Neural-network predictions for possibly hypothetical materials (not calculations).

At the ML-r2SCAN with HSE06's shift level, antimony-tellurium glass (62 at.% Sb and 38 at.% Te) (remark: a learned potential made the glass; this method failed a lab check) shows an estimated Tauc band gap of 0.34 eV. According to ML-r2SCAN with HSE06's shift, amorphous Ni82Ge18 oxide (remark: a learned potential made the glass; this method failed a lab check) has an estimated Tauc band gap of 3.84 eV. According to ML-r2SCAN with HSE06's shift, amorphous Ga47Ge30Hf23 oxide (remark: a learned potential made the glass; this method failed a lab check) has an estimated Tauc band gap of 4.28 eV. According to ML-r2SCAN with HSE06's shift, Ti-Al-Zn-O glass (cation ratio Ti:Al:Zn = 67:18:15) (remark: a learned potential made the glass; this method failed a lab check) has an estimated Tauc band gap of 4.11 eV. According to ML-r2SCAN with HSE06's shift, Al27.8B15O43.5N13.7 glass (remark: a learned potential made the glass; this method failed a lab check) has an estimated Tauc band gap of 5.39 eV. At the ML-r2SCAN with HSE06's shift level, amorphous In23Sb12S38Ag27 (remark: a learned potential made the glass; this method failed a lab check) shows an estimated Tauc band gap of 0.82 eV. At the ML-r2SCAN with HSE06's shift level, Ta-Si-Al-Y-O glass (cation ratio Ta:Si:Al:Y = 45:36:10:9) (remark: a learned potential made the glass; this method failed a lab check) shows an estimated Tauc band gap of 5.06 eV. At the ML-r2SCAN with HSE06's shift level, Hf-Mg-O glass (cation ratio Hf:Mg = 72:28) (remark: a learned potential made the glass; this method failed a lab check) shows an estimated Tauc band gap of 5.58 eV. According to ML-r2SCAN with HSE06's shift, Hf19.5Al18.7O51.3N10.5 glass (remark: a learned potential made the glass; this method failed a lab check) has an estimated Tauc band gap of 4.38 eV. According to ML-r2SCAN with HSE06's shift, germanium-arsenic-tellurium glass (11 at.% Ge, 15 at.% As and 74 at.% Te) (remark: a learned potential made the glass; this method failed a lab check) has an estimated Tauc band gap of 0.63 eV. According to ML-r2SCAN with HSE06's shift, In-Ba-O glass (cation ratio In:Ba = 54:46) (remark: a learned potential made the glass; this method failed a lab check) has an estimated Tauc band gap of 2.75 eV. According to ML-r2SCAN with HSE06's shift, amorphous Fe70Mg30 oxide (remark: a learned potential made the glass; this method failed a lab check) has an estimated Tauc band gap of 3.86 eV. At the ML-r2SCAN with HSE06's shift level, tin-germanium-tellurium-sulfur glass (20 at.% Sn, 28 at.% Ge, 36 at.% Te and 16 at.% S) (remark: a learned potential made the glass; this method failed a lab check) shows an estimated Tauc band gap of 0.53 eV. At the ML-r2SCAN with HSE06's shift level, Hf22.1Si17.3O24.2N36.4 glass (remark: a learned potential made the glass; this method failed a lab check) shows an estimated Tauc band gap of 3.60 eV. At the ML-r2SCAN with HSE06's shift level, Hf34.8Zr3.4O32.1N29.6 glass (remark: a learned potential made the glass; this method failed a lab check) shows an estimated Tauc band gap of 3.20 eV. According to ML-r2SCAN with HSE06's shift, germanium-silicon-selenium glass (39 at.% Ge, 29 at.% Si and 32 at.% Se) (remark: a learned potential made the glass; this method failed a lab check) has an estimated Tauc band gap of 0.96 eV. According to ML-r2SCAN with HSE06's shift, Nb-Ta-Zr-O glass (cation ratio Nb:Ta:Zr = 48:44:8) (remark: a learned potential made the glass; this method failed a lab check) has an estimated Tauc band gap of 4.30 eV. According to ML-r2SCAN with HSE06's shift, Ti-La-Ge-O glass (cation ratio Ti:La:Ge = 48:43:9) (remark: a learned potential made the glass; this method failed a lab check) has an estimated Tauc band gap of 4.51 eV. According to ML-r2SCAN with HSE06's shift, germanium-arsenic-tellurium glass (46 at.% Ge, 37 at.% As and 17 at.% Te) (remark: a learned potential made the glass; this method failed a lab check) has an estimated Tauc band gap of 0.37 eV. At the ML-r2SCAN with HSE06's shift level, Y-P-Zn-O glass (cation ratio Y:P:Zn = 47:44:9) (remark: a learned potential made the glass; this method failed a lab check) shows an estimated Tauc band gap of 6.38 eV. At the ML-r2SCAN with HSE06's shift level, B-Si-Zr-O glass (cation ratio B:Si:Zr = 39:38:23) (remark: a learned potential made the glass; this method failed a lab check) shows an estimated Tauc band gap of 5.90 eV. At the ML-r2SCAN with HSE06's shift level, Ti-Bi-Pb-O glass (cation ratio Ti:Bi:Pb = 37:32:31) (remark: a learned potential made the glass; this method failed a lab check) shows an estimated Tauc band gap of 3.37 eV. At the ML-r2SCAN with HSE06's shift level, amorphous Hf67Zr26La7 oxide (remark: a learned potential made the glass; this method failed a lab check) shows an estimated Tauc band gap of 5.31 eV. According to ML-r2SCAN with HSE06's shift, Si-Bi-Pb-O glass (cation ratio Si:Bi:Pb = 68:16:16) (remark: a learned potential made the glass; this method failed a lab check) has an estimated Tauc band gap of 4.52 eV. According to ML-r2SCAN with HSE06's shift, gallium-germanium-sulfur glass (10 at.% Ga, 53 at.% Ge and 37 at.% S) (remark: a learned potential made the glass; this method failed a lab check) has an estimated Tauc band gap of 0.69 eV. According to ML-r2SCAN with HSE06's shift, amorphous B56Y37Al7 oxide (remark: a learned potential made the glass; this method failed a lab check) has an estimated Tauc band gap of 6.52 eV. At the ML-r2SCAN with HSE06's shift level, Hf-Ta-Zr-O glass (cation ratio Hf:Ta:Zr = 57:33:10) (remark: a learned potential made the glass; this method failed a lab check) shows an estimated Tauc band gap of 4.90 eV. According to ML-r2SCAN with HSE06's shift, La-Ba-O glass (cation ratio La:Ba = 65:35) (remark: a learned potential made the glass; this method failed a lab check) has an estimated Tauc band gap of 4.38 eV. At the ML-r2SCAN with HSE06's shift level, germanium-antimony-tellurium-selenium glass (24 at.% Ge, 16 at.% Sb, 8 at.% Te and 52 at.% Se) (remark: a learned potential made the glass; this method failed a lab check) shows an estimated Tauc band gap of 1.22 eV. At the ML-r2SCAN with HSE06's shift level, germanium-tellurium-sulfur glass (19 at.% Ge, 57 at.% Te and 24 at.% S) (remark: a learned potential made the glass; this method failed a lab check) shows an estimated Tauc band gap of 0.78 eV. At the ML-r2SCAN with HSE06's shift level, Si24.7B10.6Al2.7O47.1N14.9 glass (remark: a learned potential made the glass; this method failed a lab check) shows an estimated Tauc band gap of 5.72 eV. At the ML-r2SCAN with HSE06's shift level, Si-Ti-Ca-O glass (cation ratio Si:Ti:Ca = 67:20:13) (remark: a learned potential made the glass; this method failed a lab check) shows an estimated Tauc band gap of 4.72 eV.